Compound & Space group & Case & Method & Remark & Result \\
\hline
film of tin(100) on bismuth oxychloride (001) & - & - & ML-r2SCAN+rVV10 & this method failed a lab check & separation work 0.30 J/m^2 \\
film of hafnium trisulfide (001) on beryllium fluoride (10-10) & - & - & ML-r2SCAN+rVV10 & this method failed a lab check & ideal work of separation (W_sep) 0.18 J/m^2 \\
BaPbF6 & R-3 & Se on F's site & ML-hybrid DFT (HSE06) & further charges may be stable & charge-state transition level (0/-1) referenced to the VBM 4.28 eV \\
Rb2MnCrS4 & Fddd & - & ML-hybrid DFT (HSE06) & - & estimated E_g 1.55 eV \\